ML-r²SCAN+rVV10 with HSE06 band edges gives monolayer WSSe (Se side down) on PdBi2 (remark: this method failed a lab check) a Schottky barrier height for electrons of 0.7 eV. ML-r²SCAN+rVV10 with HSE06 band edges predicts that the 1L-MoTe2/Bi(0001) interface (remark: this method failed a lab check) has a Schottky barrier height for electrons of 0.3 eV.